Estimates, from a fitted model

For each compound: ML-estimated band gap [eV]; ML-estimated characteristic Debye temperature [K]; ML-estimated bulk modulus K [GPa]
Eu2ZrWSe6 | 0.59, 210, 58
LiScS2O6 | 5.76, 390, 39.3
Na3HoN2O6 [P2_1/c, no. 14] | 3.31, 330, 36.8
Sr3BiP3S12 | 2.69, 240, 32.7
BaLa0.8Bi0.2Te3 | 0.77, 170, 36.8
RbPrCdS3 [Cmcm, no. 63] | 3.02, 210, 30.4
SSi2 | 1.26, 410, 39.0
Li0.04Tl0.96Pt2S3 | 1.17, 170, 46.6
La0.4In0.6BZn4O7 | 2.97, 420, 138
BaIn2SnSe6 | 1.80, 180, 30.9
K1.4Na0.6O [Fm-3m, no. 225] | 3.34, 330, 36.7
AlP0.31Sb0.69 | 1.68, 340, 66
KAlSe2 | 3.54, 190, 21.9
Nd0.99Gd0.01VO4 [I4_1/amd, no. 141] | 3.67, 390, 116
NaNb2AsS10 | 1.75, 240, 24.1
Sm2TaHO6 [P2_1/c, no. 14] | 4.35, 400, 135
Sb1.4Sc0.6Se2S | 0.97, 210, 38.0
F2 | 6.13, 160, 4.01
ZnVO2 | 1.86, 540, 174
KNdS1.5Se0.5 | 3.31, 270, 41.9
NaI0.05Br0.95 | 6.62, 210, 20.2
Na2Pd0.99Zn0.01Br4 | 1.78, 160, 15.5
KIn2BiO5 | 2.88, 340, 105
Ca0.51Zn0.49O | 4.38, 490, 115
In0.16Al1.84HgTe4 | 1.65, 180, 32.4
CaBiBrO2 | 3.45, 220, 44.8
BaCuSO [Cmcm] | 1.50, 260, 58
B4Si [R-3m] | 1.94, 1100, 172
KSrAuBr2Cl4 | 2.47, 140, 18.3
BaZn3O4 | 3.51, 370, 110
BeSiP2 | 2.02, 660, 105
Er2(WS4)3 | 1.85, 200, 27.3